Estimates, from a fitted model

compound | ML-estimated elastic constant C12 [GPa]
Cu2MnZnF10: 33.3
CaKF3: 22.8
Ge1.063Zn9.567Co2.34: 67
Br6K2Ti: 12.3
Ni2Al2YC: 99
TiCu0.2Au1.8Sn: 115
CrHo2As2O11: 56
RuRb2H6: 11.2
Cs2NiBr4: 7.9
CoMn0.25Ge: 89
CrAl2AsP2: 55
SmAgRb2Br6: 14.7
Ni3Zn: 141